Estimates, from a fitted model

# ML-estimated bandgap [eV]; ML-estimated Young modulus [gigapascals]; ML-estimated formation enthalpy [eV/at.]; ML-estimated incompressibility [GPa]
CsGa2I5O is 3.06, 16, -1.16, 12
Sn$_{2}$Dy$_{2}$S$_{4}$Se$_{3}$ is 1.38, 62, -1.26, 50
BaK$_{2}$GeS$_{4}$ is 3.79, 33, -1.49, 27
GeSeS is 2.55, 30, -0.40, 18
CaMg1.83Zn0.17N2 is 3.13, 180, -0.98, 110
Ga1.9Sn0.1O3 is 4.92, 210, -2.22, 180
GaN$_{0.7}$As$_{0.3}$ is 1.51, 200, -0.47, 140
KAgH$_{2}$S$_{6}$ is 2.47, 21, -0.31, 16
Cu$_{2}$H$_{4}$C$_{4}$SN$_{2}$Cl$_{2}$ is 2.55, 24, -0.10, 19
La$_{0.87}$Ce$_{0.13}$P$_{3}$O$_{9}$ is 7.53, 78, -2.87, 66
DySI is 3.47, 36, -2.05, 25
Fe$_{1.64}$Ga$_{0.36}$O$_{3}$ is 2.22, 210, -1.78, 210
I0.95Mg0.05 is 1.29, 12, -0.17, 9
Eu$_{2}$Si$_{0.1}$Ge$_{0.9}$O$_{4}$ is 2.42, 110, -2.93, 90
Cs$_{1.4}$Rb$_{0.6}$ZnSn$_{3}$Se$_{8}$ is 2.08, 27, -0.77, 18
As$_{0.5}$SiZnP$_{1.5}$ is 2.01, 130, -0.39, 90